Provenance: each value below was estimated by a machine-learned model emulating the named method, and none was calculated or measured. Some random noise has been added.

Next is the dopant-decorated vacancy AlSi3V in Ge (remark: all defects neutral), where estimated HSE06 puts the total vacancy-dopant binding energy at about 0.5 eV.
Note that the estimated r2SCAN interfacial segregation energy (energy at the preferred interface site, taking the semiconductor interior as zero) for Al at a site normally held by Si at the interface of Nb3Rh on SiGe(110) (remark: an idealized interface) is -1.25 eV.
Next is the nearest-neighbour configuration of the As_Te substitutional defect and C substituting for Zn in zinc-blende ZnTe, where estimated HSE06 puts the binding energy (neutral pair relative to its separate neutral parts, positive if bound) at 1.7 eV.
Estimated trapping energy (energy released when the neutral cluster binds one more neutral interstitial) for the vacancy-centred Sb4V cluster in silicon after capturing an extra Ti atom between lattice sites (estimated HSE06): 1.1 eV.
System: Rh(001) deposited over 6.6 atoms of B per square nanometre on LaScO3(100) (orthorhombic perovskite structure) (remark: this method failed a lab check: a work of adhesion's change between two substrates); functional: estimated r2SCAN+rVV10; impurity-modified work of separation: 1.6 J/m².
The estimated r2SCAN functional places the minimum segregation energy (interface minus semiconductor interior, at the most favourable site) for substitutional Al located at the Si(001)/Hf2Ni boundary (remark: an idealized interface) at about -1.0 eV.
When substitutional Ga at the interface between ScNiGa2 (relaxed from COD 1522446) and Si(001) (remark: an idealized interface) is treated with estimated r2SCAN, the segregation energy is -1.1 eV.
Method: estimated r2SCAN; property: interfacial dopant segregation energy; structure: the Zr_i defect in the interfacial region of YB2 (relaxed from COD 1510853)/Si(111) (remark: an idealized interface); value: -1.2 eV.
Density functional theory with estimated HSE06 puts the complex binding energy (sum of the two neutral formation energies minus that of the neutral pair) for Fe on the La sublattice adjacent to Bi at a site normally held by O in rhombohedral LaAlO3 at 5.4 eV.
When the Tl(0001)-on-rock salt-type TaC(001) interface carrying an amount of Cl equivalent to 0.67 ML (remark: not checked against measurements) is treated with estimated r2SCAN, the work of adhesion (energy per area to part the interface into relaxed surfaces, leaving the impurity where the energy is lower) is 0.5 J/m².
For O-ended delafossite-type PtCoO2(0001) coated with Au(111), with a sheet density of 8.3e14 Cl atoms per cm² at the boundary (remark: not checked against measurements), the relaxed work of separation at the estimated r2SCAN level of theory is 0.2 J/m2.
With estimated HSE06, the defect-pair binding energy (all species neutral, positive for attraction) for an interstitial Hf atom next to an interstitial Sc atom in SiGe is 1.42 eV.
For a system consisting of a complex of a single Ag interstitial and an extra Ta atom between lattice sites at nearest-neighbour separation in HfZrO4 (Pc), the estimated HSE06 pair binding energy (energy of the isolated neutral defects minus that of the neutral pair) is 0.47 eV.
The predicted relaxed adhesion energy (work per area to split the interface, minimized over which surface keeps the impurity) for a layer of Ag(111) on a substrate of Ta-ended TaN(0001) (tungsten carbide structure) with 11.5 atoms/nm² of N sandwiched between them (remark: this method has passed no lab check, and failed one on pairs that react), using estimated r2SCAN+rVV10, is 0.9 J/m².
